These calculated values have been blurred a little, so none is exact.

Here the conduction band offset ΔEc (positive if lower in the bottom layer) for 1L-gallium selenide/1L-hafnium disulfide is given by approximate r²SCAN+rVV10 with HSE06 band edges as about 1.6 eV.
With exchange and correlation described by approximate r²SCAN+rVV10 with HSE06 band edges, the conduction band offset ΔEc (positive if lower in the bottom layer) for GaSe on HfNCl is about 1.0 eV.
System: 1L-In2Se3-tet/1L-SiH; functional: approximate r²SCAN+rVV10 with HSE06 band edges; conduction band offset ΔEc (positive if lower in the bottom layer): about -1.5 eV.
The approximate r²SCAN+rVV10 with HSE06 band edges result for the conduction band offset ΔEc (positive if lower in the bottom layer) of ZrSe2 on ZrS2 is about 0.57 eV.
Approximate r²SCAN+rVV10 with HSE06 band edges predicts the conduction band offset ΔEc (positive if lower in the bottom layer) for HfSSe on SnS2 to be -0.45 eV.
As for 1L-zirconium trisulfide/1L-WSi2N4, the conduction band offset ΔEc (positive if lower in the bottom layer) with approximate r²SCAN+rVV10 with HSE06 band edges comes out at -1.23 eV.
Evaluating the conduction band offset ΔEc (positive if lower in the bottom layer) for MoSeTe on WSTe with approximate r²SCAN+rVV10 with HSE06 band edges gives -0.24 eV.
Evaluating the conduction band offset ΔEc (positive if lower in the bottom layer) for 1L-PtSTe/1L-MoTeS with approximate r²SCAN+rVV10 with HSE06 band edges gives 0.97 eV.
As for GaSe on WSeTe, the conduction band offset ΔEc (positive if lower in the bottom layer) with approximate r²SCAN+rVV10 with HSE06 band edges comes out at -0.4 eV.
When 1L-ZrSeS/1L-hafnium trisulfide is treated with approximate r²SCAN+rVV10 with HSE06 band edges, the conduction band offset ΔEc (positive if lower in the bottom layer) is 0.2 eV.
The table lists the approximate r²SCAN+rVV10 with HSE06 band edges conduction band offset ΔEc (positive if lower in the bottom layer) for 1L-molybdenum trioxide/1L-bismuth telluride (remark: unreliable, as it has next to no gap) as about 0.0 eV.
